Output of a DFT surrogate for known or invented materials (not first-principles results).

- YAlTe3 (P21/c): ML-DFT-r2SCAN G-modulus 16.1 GPa
- Tl4Ca3ScS9 (P63/mmc): ML-DFT-r2SCAN ħω_p 1.78 eV
- Rb2PbS3(010) surface (C2/m): ML-DFT-r2SCAN valence band maximum below the vacuum level 4.85 eV
- SiTa2O7 (P2/c): ML-r2SCAN+U+rVV10 formation energy -3.10 eV atom⁻¹